Calculated results with some random noise added

The S<sub>N</sub>-Be<sub>Al</sub> associate in 2H-AlN was studied in approximate HSE06, where its (+1/0) defect level above the top of the valence band equals 0.5 eV.
The O<sub>i</sub>-Ti<sub>Hf</sub> associate in monoclinic HfO<sub>2</sub> (space group P2<sub>1</sub>/c, monoclinic) was studied in approximate HSE06, where its (+2/+1) defect level above the top of the valence band equals 1.06 eV.